# ML estimates (not simulated directly)

ML-hybrid DFT (HSE06) gives the (110) surface of GdNiO2 [C2/m] (from the bulk band edges) an ionisation energy of 4.5 eV. ML-DFT (r2SCAN) gives InMg2Zn [No. 47] a plasma frequency of 8.6 eV. ML-r2SCAN with HSE06 band edges gives Sr on In's site in SrIn2O4 [Fd-3m] (remark: further charges may be stable) a charge-state transition level (0/-) referenced to the VBM of 1.0 eV. ML-DFT (r2SCAN) predicts that Ti2Rh3Al [P-3m1] has an E_form of -0.9 eV/atom. ML-r2SCAN+rVV10 predicts that bilayer WLi2S4 (remark: this method failed a lab check) has a W_sep of 0.18 J/m². ML-r2SCANh predicts that Li2ZnSiO4 [Pmn21] has a static εr of 6.2. ML-DFT (r2SCAN) gives NaSrTiNbN4 [No. 129] a shear modulus of 48 GPa. ML-HSE06 + spin-orbit coupling gives the In0.875Ga0.125As0.625P0.375–In0.6875Al0.3125As heterointerface, strained to InP (001) (remark: this method failed a lab check) a valence-band edge of In0.875Ga0.125As0.625P0.375 above that of In0.6875Al0.3125As of 0.0 eV. ML-hybrid DFT (HSE06) gives K3AgZr2O6 [No. 4] an estimated VBM–CBM gap of 4.2 eV. ML-DFT (r2SCAN) gives CoRe on amorphous SiO2 (remark: a learned potential made the glass) an ideal work of separation with unrelaxed surfaces of 1.1 J/m². ML-DFT (r2SCAN) gives Sr13NCl5F20 [No. 2] an electron band mass of 3 m_0. ML-DFT (r2SCAN) predicts that non-crystalline ZnInSnGaOx (Zn:In:Sn:Ga = 76:10:8:6) (remark: a learned potential made the glass) has a static k value of 13. ML-r2SCAN+rVV10 with HSE06 band edges gives CaO(100) [Fm-3m] on AlP(110) [F-43m], fit 2 a valence-band edge of CaO above that of AlP of -1.7 eV. ML-DFT (r2SCAN) gives a Ba3Sb2P4(01-12) slab [No. 148] an ionisation energy of 3.5 eV. ML-DFT (r2SCAN) predicts that a Rh2FeGe(210) slab [No. 225] has a surface formation energy of 1.7 J/m². ML-r2SCAN+rVV10 predicts that Cd5SeS4 [R3m] (remark: without LO-TO splitting) has a highest optical phonon frequency at Γ of 298 cm-1.